Formula; Symmetry; Case; Theory; Remark; Result
amorphous Si0.94Sc0.06O1.74N0.15; -; -; ML-r²SCAN; a learned potential made the glass; predicted electronic band gap taking tail states into account 3.99 eV
AlWO4; C2/m; F on O's site; ML-r2SCAN with HSE06 band edges; further charges may be stable; (+1/0) donor level above the valence band 1.71 eV
Cd24Zn7NiTe32; R3m, #160; -; ML-r2SCAN+rVV10; -; B0 43.4 GPa
Ni(001) on top of Si2N2O(010) (sinoite type); -; -; ML-r2SCAN+rVV10 with HSE06 band edges; -; Schottky barrier height for electrons 4.17 eV
NdPtSb (11-20) surface; P63mc, #186; -; ML-r²SCAN; -; E_surf 1.02 J/m^2
BaFe2O2F4; I4/mmm, #139; -; ML-r2SCAN, quasi-harmonic to first order; -; r²SCAN orientation-averaged coefficient of linear thermal expansion at 300 K 16.3 ×10⁻⁶ K⁻¹
LaCr4Al8; I4/mmm, #139; -; ML-GGA-PBEsol; -; electron-phonon resistivity at 300 K 86 micro-ohm cm
single-layer arsenene on a Zn(10-10) electrode; -; -; ML-r2SCAN+rVV10 with HSE06 band edges; this method failed a lab check; Schottky barrier height for electrons 0.74 eV
La2CuPtO6; C2/m; -; ML-r2SCAN+U and HSE06; -; clamped-ion dielectric permittivity ε(∞) 5.34
ZnSe2 (1 1 0) surface; Pa-3, #205; from the bulk band edges; ML-r²SCAN; -; IP 5.23 eV
Y2Lu3B4MoO16 (0 0 1) surface; C2, #5; -; ML-r²SCAN; -; IP 4.66 eV
LaAs2; P21/c, #14; tin incorporated on the arsenic sublattice; ML-HSE; further charges may be stable; (0/-1) acceptor level above the valence band 0.19 eV